Surrogate-model predictions

{"compound": "FeB-type ZrGe (010) grown on orthorhombic PdSi (101)", "method": "ML-r2SCAN+rVV10", "W_sep [J m⁻²]": 2.4}
{"compound": "B3 AlSb (110) grown on cubic CdS (100)", "method": "ML-r2SCAN+rVV10", "W_sep [J m⁻²]": 1}